Estimated by a model fitted to DFT

4H-CSi, Ge(Si)–Zn(C) by surrogate DFT-HSE06 (remark: shallow levels aren't counted) → (0/1−) level relative to the valence band maximum 1.24 eV